ML-r2SCAN+rVV10 predicts that Cmcm CaAg(001) on Fm-3m ScN(100) (remark: this method failed a lab check) has a work of separation of 1.07 J/m².